Estimates for ideal, clean interfaces

compound; theory; work of separation [J/m²]
I4/mmm TaNi2(001) on P-3m1 Ta2C(10-10); estimated r2SCAN+rVV10; 6
Bi2SiO5(100)/CaHBr(001) stack; estimated r2SCAN+rVV10; 0.34